Learned estimates of DFT results for possibly hypothetical materials (not simulated directly):

[ML-r2SCAN] crystalline NbAlC2 on amorphous HfO2 with 4.5 O/nm² between them (remark: a learned potential made the glass): unrelaxed work of separation = 3.58 J m⁻²
[ML-r²SCAN+rVV10] InAuCa (space group F4̄3m, cubic), Au and In on each other's sites, charge: 0: ΔE for site exchange of a nearby atom pair = 0.90 eV
[ML-r²SCAN+rVV10] Au–W–Co glass (48 at.% Au, 28 at.% W and 24 at.% Co, 2.052 g/cm3) (remark: a learned potential made the glass): E-modulus = 105 GPa
[ML-r2SCAN] Th4NHS (space group Cmmm): predicted E_gap = 0.00 eV